Read every value below as a machine-learned estimate of what the stated method would give, not as a calculation or measurement. Some random noise has been added.

The interfacial work of separation (both surfaces relaxed, impurity retained by the one that binds it more strongly) obtained with ML-predicted r2SCAN+rVV10 for Ag (001) on rutile-type GeO₂ (100) with 4.0 Cl atoms per square nanometre where the two meet (remark: this method failed a lab check: a work of adhesion's change between two substrates) is 0.4 J/m2.
The ML-predicted r2SCAN+rVV10 relaxed work of separation (impurity left on the energetically preferred surface) for an overlayer of In (101) on B-terminated Mo₂B (001) with 2.2e14 atoms/cm² of C at the buried interface (remark: this method has passed no lab check, and failed one on pairs that react) is 1.73 J/m2.
The table lists the ML-predicted r2SCAN+rVV10 work of separation for the Pb (001)/TaSi₂ (101̄1) stack with 1.1e15 C atoms per square centimetre between the layers (remark: this method has passed no lab check, and failed one on pairs that react) as 0.9 J/m2.
Evaluating the relaxed work of separation for a layer of In (101) on a substrate of baddeleyite-type HfO₂ (1̄11) with Zr at a coverage of 1.08 ML sandwiched between them (remark: not checked against measurements) with ML-predicted DFT-r2SCAN gives 2.07 J/m2.
Within ML-predicted r2SCAN+rVV10, the relaxed work of separation (cost per unit area of detaching the film, with the impurity on the more favourable face) for Fe (110) on Ni₂Si (210) with 4.8 atoms/nm² of H between them (remark: this method has passed no lab check, and failed one on pairs that react) comes to 3.9 J/m2.
ML-predicted r2SCAN+rVV10 predicts the relaxed separation work for NiAl (110) bonded to MgF₂ (100) with F at 0.21 monolayer coverage in between (remark: this method failed a lab check: a work of adhesion's change between two substrates) to be about 1.1 J/m2.
ML-predicted r2SCAN+rVV10 puts the relaxed separation work for Pd (111)/corundum-type In₂O₃ (112̄0) with a sheet density of 3.3e14 C atoms per cm² between film and substrate (remark: this method failed a lab check: a work of adhesion's change between two substrates) at about 1.7 J/m2.
In the case of an overlayer of Ir (111) on Ta₂C (0001) with N at 1/4 monolayer coverage at the buried interface (remark: not checked against measurements), the relaxed separation energy per unit area from ML-predicted DFT-r2SCAN is about 3.93 J/m2.
